| compound | symmetry | theory | result |
|---|---|---|---|
| HfTa2O7 | Pnma, #62 | ML-r2SCAN, quasi-harmonic to first order | average linear CTE at 300 K (r2SCAN) 2.8 ×10⁻⁶ K⁻¹ |
| PtBiS | P2_13, #198 | ML-r²SCAN | αV/3 at 300 K 10.3 ×10⁻⁶ K⁻¹ |